Estimates, from a fitted model

# ML-estimated band gap [eV]; ML-estimated atomic volume [Å³]
tetragonal P2BrO2F (P4/nmm, no. 129) 4.59 21
SrAl2S4 4.96 23
TcOs9Br3O20 0.78 13.8
rhombohedral CuBi(PS3)2 (R-3, no. 148) 1.50 22
orthorhombic BaZrTe3 (Pnma, no. 62) 0.37 33
orthorhombic BaSmLiS3 (Pnma, no. 62) 3.05 24
Tm2PO2F7 8.13 12.5
K2Ba3Mg3Te7Se6 1.47 32